Neural-network predictions (not first-principles results)

| compound | space group | functional | remark | result |
|---|---|---|---|---|
| Ni3Sr2N2 | Aea2 | ML-r²SCAN | - | magnitude of the spin polarisation of the Fermi-level density of states 1.7 % |
| Ga6Ag5 | C2/m | ML-r²SCAN | - | vibrational free energy F_vib at T = 50 K 19.1 meV atom⁻¹ |
| Mn2SiSe4 | F-43m | ML-r²SCAN | - | vibrational free energy F_vib at T = 298 K -28 meV atom⁻¹ |
| copper(II) pyrovanadate | C2/m | ML-r²SCAN | - | estimated direct band gap deformation potential ∂E_g,dir/∂ln V 1.69 eV |
| Al2AgMgBa | Imm2 | ML-r²SCAN | - | imaginary dielectric function ε_2(633 nm) 21.0 |
| non-crystalline 35BaO-33HfO2-32ZrO2 (mol%) | - | ML-r2SCAN with HSE06's shift | a learned potential made the glass; this method failed a lab check | index of refraction (n) for 633 nm light 1.970 |
| In2GeSe2 | P21/m | ML-r²SCAN | - | magnetization M 0.000 μB per atom |
| InSe2S2O2 | P-3 | ML-r²SCAN | - | bulk modulus B 19 GPa |